Machine-learning estimates, not calculations

zinc-blende InP (F-43m), P on In's site next to Ta on In's site by ML-HSE06 -> pairing energy ((P_In-Ta_In)^••• from P_In^• + Ta_In^••, positive = bound) -0.35 eV
alpha-SnO (#129), (Li_Sn–O_Sn) defect complex by ML-predicted HSE06 -> pairing energy (neutral pair from neutral constituents, positive = bound) 0.44 eV
4H-SiC (#186), (Sc_Si–Sn_C) defect complex by estimated HSE06 -> pairing energy ((Sc_Si-Sn_C)^× from Sc_Si′ + Sn_C^•, positive = bound) 0.92 eV
zinc-blende GaAs (#216), (P_Ga–V_As) defect complex by estimated HSE06 -> pairing energy ((P_Ga-V_As)^•• from P_Ga^• + V_As^•, positive = bound) 0.81 eV
wurtzite AlN, (Fe_Al–N_i) defect complex by ML-HSE06 -> pairing energy (Fermi energy at mid-gap, positive = bound) 1.05 eV
argutite (GeO2), (Ba_Ge–Hf_Ge) defect complex by ML-HSE06 -> pairing energy ((Ba_Ge-Hf_Ge)′ from Ba_Ge′ + Hf_Ge^×, positive = bound) 0.34 eV
rutile SnO2, complex formed by a Cd-for-Sn substitution and vanadium at an interstitial site by surrogate HSE06 -> pairing energy (neutral pair from neutral constituents, positive = bound) 5.69 eV
HfSiO4 (I41/amd), Ba on Hf's site next to C on Si's site by estimated HSE06 -> pairing energy ((Ba_Hf-C_Si)^• from Ba_Hf^× + C_Si^•, positive = bound) 1.51 eV
monoclinic ZrO2, (Se_O–W_Zr) defect complex by estimated HSE06 -> pairing energy ((Se_O-W_Zr)′′ from Se_O′ + W_Zr′, positive = bound) 0.89 eV
c-BN, (Ag_B–Ti_B) defect complex by ML-estimated HSE06 -> pairing energy (Fermi energy at mid-gap, positive = bound) 1.88 eV
periclase (MgO), (In_Mg–Li_Mg) defect complex by ML-HSE06 -> pairing energy ((In_Mg-Li_Mg)^• from In_Mg^• + Li_Mg^×, positive = bound) 0.1 eV
Si2N2O (#36), (V_N–Fe_i) defect complex by ML-estimated HSE06 -> pairing energy ((V_N-Fe_i)^•• from V_N^• + Fe_i^•, positive = bound) 0.11 eV
diamond (C), (N_C–Co_i) defect complex by ML-predicted HSE06 -> pairing energy ((N_C-Co_i)^× from N_C^× + Co_i^×, positive = bound) 2.88 eV
sphalerite (ZnS), (F_S–In_Zn) defect complex by surrogate HSE06 -> pairing energy ((F_S-In_Zn)^× from F_S′ + In_Zn^•, positive = bound) 1.42 eV
c-Si, (Ga_Si–Cl_i) defect complex by surrogate HSE06 -> pairing energy (neutral pair from neutral constituents, positive = bound) 1.84 eV
zinc-blende GaP (#216), (Ge_Ga–Hf_Ga) defect complex by surrogate HSE06 -> pairing energy ((Ge_Ga-Hf_Ga)^× from Ge_Ga^• + Hf_Ga^• + 2 e⁻, positive = bound) -0.22 eV